Formula; Symmetry; Method; Result
TlGe2Br5; I4/mcm; ML-r2SCAN+rVV10; density-of-states mass md* for holes 4.8 m₀
hexagonal aluminum rhodium oxide Al5Rh3O; P6_3/mcm; ML-r²SCAN; θD (from mean phonon frequency) 485 K
Cs3Rb9Ca3Ag6Sb2Te6; Pm; ML-HSE06; estimated minimum vertical gap between the valence and conduction bands 1.61 eV
monoclinic Co2Ca2Si2C; C2/m; ML-r²SCAN; cohesion energy 4.77 eV per atom
orthorhombic TbPO; Pnma; ML-r²SCAN; vibrational Helmholtz energy A_vib at 1000 K -286 meV/atom
trigonal lithium gadolinium copper phosphide LiGdCu2P2; P-3m1; ML-r²SCAN; μ0M 0.860 T
triclinic C10H32CoN6O16S2; P-1; ML-r2SCAN+U; gap to the next-higher conduction band in the same spin channel 0.32 eV
Y2TaCu4Ge4; Immm; ML-r²SCAN; electronic density of states N(EF) with SO coupling 0.335 per eV per atom